Crystal, Symmetry, System, Theory, Remark, Result
Ca₄ZnCTe₂, R-3m, -, ML-DFT-r2SCAN, -, estimated band gap 0.11 eV
Y4Rh7Bi6, Im-3m, -, ML-DFT-r2SCAN, -, plasma energy ħω_p 2.49 eV
MgCd₃Se₄, P-43m, "neutral Va_Cd, under cadmium-rich conditions", ML-DFT-r2SCAN, -, E_form 3.99 eV
Sr7CrSn8F48, I4/mmm, -, ML-DFT-r2SCAN, -, electron band mass 0.82 m_0
β-Al₀.₂₅In₀.₅Ga₁.₂₅O₃/β-Al₁.₂₅In₀.₅Ga₀.₂₅O₃ on β-Ga₂O₃(001), -, -, an ML model of a dielectric-dependent hybrid + SOC, this method failed a lab check, valence band offset (β-Al₀.₂₅In₀.₅Ga₁.₂₅O₃ relative to β-Al₁.₂₅In₀.₅Ga₀.₂₅O₃) 0.31 eV
amorphous Ta₂₅.₈Ti₁.₇Si₁.₅O₇₁, -, -, ML-r2SCAN with HSE06's shift, a learned potential made the glass; this method failed a lab check, estimated Tauc gap energy ET 4.62 eV
In2HfSe3, C2/m, (20-1) surface, ML-DFT-r2SCAN, -, ionization energy 4.48 eV
niobium monoboride (001) [Cmcm] contact to Ca₃GeO(121) [Imma], -, -, ML-r2SCAN+rVV10 with HSE06 band edges, this method failed a lab check, Schottky barrier Φn 0.65 eV